Surrogate-model predictions for possibly hypothetical materials (not simulated directly):

N on O's site in Ca3TeO6 (P21/c) was studied in ML-r²SCAN with HSE06 band edges (remark: further charges may be stable), where its charge-state transition level (+1/0) referenced to the VBM equals 1.46 eV.
The (101) surface of CaPr2Te4 (I-42d) was studied in ML-r2SCAN meta-GGA, where its surface formation energy equals 0.50 J/m^2.
Within ML-r²SCAN with HSE06 band edges, RhPb on SiGe(110) (remark: this method failed a lab check) is found to have a barrier height Φ_Bn of 0.77 eV.
Within ML-r²SCAN+rVV10, RbLa2CuSe3S (Cmcm) is found to have a G of 24.5 GPa.